# Machine-learning estimates (not calculations)

Within ML-r2SCAN meta-GGA, Pd6VBi in P4/mmm, no. 123 is found to have an ωp of 2.79 eV. Te and Ag on each other's sites in Zr7Ag14SnTe7O43 in Amm2 (charge: 0) was studied in ML-r2SCAN meta-GGA, where its E_f (close antisite pair) equals 2.06 eV. a (0 1 0)-oriented Eu2Rh5Si4 surface in Fmmm, no. 69 was studied in ML-r2SCAN meta-GGA, where its work function Φ equals 2.99 eV. The (221) surface of InMo7N12 in Cm was studied in ML-r2SCAN meta-GGA, where its surface energy γ equals 1.36 J/m^2.